Estimated by a model fitted to DFT

At the ML-predicted r2SCAN+rVV10 level, ThP(100) deposited on KErTe<sub>2</sub>(10-14) (remark: this method failed a lab check: work of separation) shows a work of separation of 0.77 J/m².